Output of a DFT surrogate for known or invented materials (not simulated directly):

Compound  Space group  Theory  ΔE to next VB (same spin) [eV]
lanthanum gadolinium titanium oxide (La₃Gd₃Ti₂O₁₂)  P1̄  ML-r2SCAN+U  0.010
yttrium vanadium sulfide (YVS₃)  Pnma  ML-DFT-r2SCAN  0.005
Fe4Pd3O3F10  R-3c  ML-r2SCAN+U  0.004
LiMnSb3ClO6  Cmc21  ML-r2SCAN+U  0.001
cesium rubidium molybdenum fluoride (CsRb₂Mo₃F₁₂)  C2  ML-r2SCAN+U  0.113
Na₄Sc₃V₃Ag₂Se₁₂  R3  ML-DFT-r2SCAN  0.031
C₂₀H₁₆Cu₂W₄O₂₁V₈  P1̄  ML-r2SCAN+rVV10  0.021
lithium cesium ruthenium oxide (Li₂Cs₃RuO₆)  C2/m  ML-DFT-r2SCAN  0.674
RbCo(SO₄)₂  P1̄  ML-r2SCAN+U  0.025
Co(SO₄)₂  C2/m  ML-r2SCAN+U  0.044
AcLiFe(PO₄)F  Pnma  ML-r2SCAN+U  0.000
Ba₂ZnCuCr₂F₁₄  P1  ML-r2SCAN+U  0.018
rubidium neptunium actinium telluride (Rb₃Np₂AcTe₆)  C2/m  ML-r2SCAN+rVV10  0.014
lead zinc nickel oxide (PbZnNiO₄)  Imma  ML-r2SCAN+U  0.097
CoGe₃As₆Te₂O₂₄  P1  ML-r2SCAN+U  0.110
K2LiGdI6  C2  ML-r2SCAN+rVV10  0.029
Sr2PdCrO6  P21/c  ML-r2SCAN+U  0.001
plutonium titanium oxide (Pu₂Ti₂O₇)  C2/m  ML-DFT-r2SCAN  0.033
cubic dipotassium hexafluoromanganate  -  ML-r2SCAN+U  0.001
K₄BNp₃O₁₂  Immm  ML-DFT-r2SCAN  0.067
CaMgAl₂CrRuO₈  P1̄  ML-r2SCAN+U  0.202
chromium oxide (Cr₉O₁₄)  R32  ML-r2SCAN+U  0.009
SrLa2IrO6  P21/c  ML-DFT-r2SCAN  0.002
Mn₃O₂F₄  P1̄  ML-r2SCAN+U  0.148
cobalt hafnium fluoride (CoHfF₆)  R3̄  ML-r2SCAN+U  0.000
MnTiVO₂S₂  Cm  ML-DFT-r2SCAN  0.059
Cu2CdTe3O8F2  P2/c  ML-r2SCAN+rVV10  0.003
nickel protactinium sulfide (NiPa₂S₆)  P2₁/c  ML-DFT-r2SCAN  0.035
CsSr₄V₂CuH₁₄  Fm3̄m  ML-DFT-r2SCAN  0.013
potassium sodium plutonium chloride (KNa₂PuCl₆)  R3  ML-r2SCAN+rVV10  0.137
GdCoSeO₆  P3̄1c  ML-r2SCAN+U  0.000